Estimated by a model fitted to DFT

Within ML-predicted HSE06, interstitial Cu next to interstitial vanadium (V, which isn't a vacancy) in diamond cubic Si in Fd-3m is found to have a binding energy E_b (energy released on pairing) for (Cu_i-vanadium_i)^+ formed from Cu_i^+ + vanadium_i^0 of 0.59 eV. Within ML-predicted r2SCAN, Ru_i^0 in zinc-blende CdTe is found to have a rate-limiting migration barrier of 0.77 eV. Within surrogate HSE06, an extra, interstitial Zr atom beside substitutional Ta on the Hf sublattice in HfZrO4 in Pc (an ordered alloy) (remark: shallow levels aren't counted) is found to have a E(-2/-3) − E_VBM of 5.14 eV. Within ML-r2SCAN, O migration by the interstitial mechanism in SiC in F-43m (3C, charge -2) is found to have a migration barrier of 2.99 eV. Within ML-predicted HSE06, a complex of Sn on the Ga sublattice and Hf substituting for Ga at nearest-neighbour separation in wurtzite GaN in P63mc (remark: shallow levels aren't counted) is found to have a charge transition level (+2/+1) below the conduction band minimum of 0.11 eV. Within surrogate HSE06, the nearest-neighbour pair of an interstitial K atom and Nb occupying one Hf site in baddeleyite-type HfO2 is found to have a charge-neutral pair binding energy of 1.57 eV. Interstitial F in the first coordination shell of the La_Ga substitutional defect in beta-Ga2O3 in C2/m was studied in ML-estimated HSE06 (remark: shallow levels aren't counted), where its ε(+1/0) − E_V equals 0.73 eV. Within surrogate HSE06, the Hf_Si-In_Si pair in beta-Si3N4 is found to have a Fermi-level-dependent binding energy at the valence band's top of 0.14 eV. Within ML-predicted HSE06, Fe on In's site next to interstitial O in bixbyite In2O3 is found to have a reaction energy gain for Fe_In(0) + O_i(0) → Fe_In–O_i(0) of 0.39 eV. Sn occupying one Si site directly beside the O-on-Ge substitution in zinc-blende SiGe in F-43m (an ordered alloy) was studied in ML-estimated HSE06, where its binding energy of the complex formed via O_Ge(+2) + Sn_Si(0) → O_Ge–Sn_Si(+2) equals 0.62 eV. The 1NN complex of Lu occupying one Si site with the Ga-on-Hf substitution in hafnon, HfSiO4 was studied in ML-HSE06, where its binding energy of the -1 complex equals 1.04 eV. Ta(i) with charge +3 in ZnTe in F-43m (zinc-blende) was studied in surrogate HSE06, where its migration enthalpy equals 1.52 eV. Within estimated HSE06, substitutional S on the As site adjacent to one F atom in place of a host As atom in cubic AlAs is found to have a binding energy (positive if they attract) (F_As(-2) + S_As(+1) → F_As–S_As(-1)) of 1.19 eV. Within ML-HSE06, substitutional S on the O site and a single Hf atom replacing Y on neighbouring sites in cubic Y2O3 (remark: shallow levels aren't counted) is found to have a (+1/0) level measured from the valence band maximum of 4.92 eV. Within ML-predicted HSE06, Pd replacing a C atom paired with a Ni interstitial in C in Fd-3m is found to have a binding energy (positive if they attract) (Pd_C(-2) + Ni_i(0) → Pd_C–Ni_i(-2)) of 2.3 eV. Within surrogate HSE06, a single Co interstitial as a nearest neighbour of a single C atom replacing La in rhombohedral LaAlO3 (remark: shallow levels aren't counted) is found to have a +2/0 level relative to the VBM of 3.1 eV. Within ML-predicted r2SCAN, diffusing O interstitials with charge 0 in GaAs in F-43m (zinc-blende) is found to have a migration enthalpy of 1.9 eV. Cr on interstitial sites carrying total charge +1 in BAs in F-43m (zinc-blende) was studied in surrogate r2SCAN, where its migration barrier equals 1.91 eV. Within ML-predicted HSE06, the Te_S-V_Mo pair in 2H-MoS2 in P63/mmc (remark: shallow levels aren't counted) is found to have a position of the 0/-1 level above the VBM of 0.36 eV. Within estimated r2SCAN, migration of interstitial Bi in BN in F-43m (zinc-blende, charge +1) is found to have a migration barrier of 2.67 eV. The nearest-neighbour configuration of B occupying one Sr site and Be at a site normally held by Sr in tetragonal SrTiO3 was studied in estimated HSE06, where its binding energy evaluated at the host's own trapped hole's level equals 0.27 eV. Within estimated HSE06, a complex of Mg replacing a Sc atom and interstitial Na in cubic Sc2O3 in Ia-3 is found to have an equilibrium binding energy at the conduction band's bottom of 0.26 eV. Within surrogate HSE06, a vacancy on the Ga sublattice as a nearest neighbour of substitutional Ag on the Ga site in crystalline InGaZnO4, with Ga and Zn ordered in rows is found to have an energy lowering upon pairing, Ag_Ga(-2) + v_Ga(-3) → Ag_Ga–v_Ga(-5) of -1.83 eV. Within surrogate HSE06, Na occupying one W site directly beside substitutional Zr on the W site in tungstenite (WS2) in P63/mmc is found to have a binding energy at E_F = the conduction band's bottom of -1.6 eV. Within estimated HSE06, the Be_Al-Ti_Al complex in α-Al2O3 in R-3c is found to have a complex binding energy, Be_Al(0) + Ti_Al(+1) → Be_Al–Ti_Al(+1) of 0.29 eV. The +3 state of interstitially diffusing Sc in InP in F-43m (zinc-blende) was studied in estimated r2SCAN, where its rate-limiting migration barrier equals 1.68 eV. Gallium substituting for aluminum paired with tantalum at an aluminum site in wurtzite AlN was studied in ML-predicted HSE06, where its complex binding energy for total charge +2 equals -0.01 eV. Within ML-HSE06, the 1NN complex of substitutional Si on the Zn site with Cl at a site normally held by O in wurtzite ZnO is found to have a binding energy at E_F = mid-gap of -1.72 eV. W substituting for Cu beside a S_O substitution in Cu2O in Pn-3m was studied in surrogate HSE06, where its binding energy evaluated at the valence band's top equals 0.02 eV. Within ML-HSE06, the Nb_Si-Re_Si complex in sinoite (Si2N2O) (remark: shallow levels aren't counted) is found to have a -1/-2 thermodynamic level (from VBM) of 5.25 eV. Within estimated HSE06, the P_O-Zr_La pair in hexagonal La2O3 (remark: shallow levels aren't counted) is found to have a ε(+2/0) referenced to the valence band edge of 2.64 eV. The nearest-neighbour pair of Sn at a site normally held by Ge and Mg at a site normally held by Ge in germanium was studied in estimated HSE06, where its Fermi-level-dependent binding energy at the conduction band's bottom equals -0.1 eV.